Estimates, from a fitted model

# ML-estimated melting point [kelvin]; ML-estimated modulus of elasticity [GPa]; ML-estimated thermal conductivity [W m⁻¹ K⁻¹]
I6 Rb2 Tc1 = 841 16.0 0.58
Cl5 La1 Rb2 = 950 24.7 0.9
Be1 Pt1 = 2059 227 67
Bi1 Br6 Li3 = 680 22.6 0.43
Gd0.9Dy0.1S1.01O0.015 = 2422 118 13
B1 Cl1 S1 = 437 15.3 4.5
H2KBr3 (Pnma) = 379 14.7 0.9
SrHgCl4 = 784 27.2 0.63
Ni2AgS3 = 1143 77 4.6